Surrogate-model predictions

ML-predicted r2SCAN+rVV10 run on I4/mmm MoSi2(110) on F-43m ZnSe(111)B (remark: this method failed a lab check: work of separation) finished: work of interfacial separation = 1.17 J/m²
ML-predicted r2SCAN+rVV10 run on W2C (111) [Pbcn]/BaCu4S3 (021) [Cmcm] stack (remark: this method failed a lab check: work of separation) finished: work of interfacial separation = 2.65 J/m²